Estimates, from a fitted model

The ML-estimated electron affinity of Hg0.85Zn0.15F2 is 5.5 eV (room temperature).